All values below are estimates from a machine-learned model of what the named method would give, not calculations or measurements. Some random noise has been added.

Going by ML-estimated r2SCAN, the segregation energy for an interstitial Cr atom at the interface of Ge(001) with an overlayer of CoSi2 (fluorite type) (remark: an idealized interface) should be -3.82 eV.
As for one Ru atom in an interstitial position located at the SiGe(110)/Hf5Sn3 (relaxed from COD 1523285) boundary (remark: an idealized interface), the minimum segregation energy (interface minus semiconductor interior, at the most favourable site) with ML-estimated r2SCAN comes out at -3.6 eV.
Question: For an extra Ru atom between lattice sites sitting between the Bi film and the Ge(001) surface (remark: an idealized interface), what is the energy of segregation (dopant at the optimal interface site minus dopant in the semiconductor) in ML-estimated r2SCAN? Answer: -1.22 eV.
ML-estimated r2SCAN | In on a host lattice site at the boundary between SiGe(001) and a film of Ru2Si (remark: an idealized interface) | segregation energy (best interface site versus semiconductor bulk, negative values favour pile-up) | -1.0 eV
Estimated interfacial segregation energy for In at a site normally held by Ge at the Gd3Si5/Ge(111) interface (remark: an idealized interface) (ML-estimated r2SCAN): -0.87 eV.
Checked the ML-estimated r2SCAN interfacial segregation energy for the As_Si substitutional defect at the interface of TiCu on Si(001) (remark: an idealized interface) and got -1.02 eV.
For an interface between Li (bcc) and Si(111) containing Sb at a site normally held by Si (remark: an idealized interface), we find the ML-estimated r2SCAN energy of segregation (dopant at the optimal interface site minus dopant in the semiconductor) to be -2.1 eV.
For the dopant segregation energy for the TiCr2/Si(111) heterointerface hosting S at an interstitial site (remark: an idealized interface), the ML-estimated r2SCAN value is about -1.4 eV.
ML-estimated r2SCAN puts the best-site segregation energy (interface minus semiconductor interior) for an extra Cr atom between lattice sites at the interface of Ge(001) with an overlayer of Mo (remark: an idealized interface) at about -1.89 eV.
ML-estimated r2SCAN | an interstitial O atom sitting between the CoAl film and the Si(001) surface (remark: an idealized interface) | segregation energy (dopant energy at the best interface site minus that inside the semiconductor) | -0.8 eV
With the ML-estimated r2SCAN functional, the segregation energy (energy change on moving the dopant from inside the semiconductor to its most stable interface site) for the Cl_i defect in the interfacial region of NbO/Si(111) (remark: an idealized interface) works out to -3.45 eV.
System: Li on Si(001) with the Zr_i defect at the interface (remark: an idealized interface); functional: ML-estimated r2SCAN; interfacial segregation energy: about -0.4 eV.
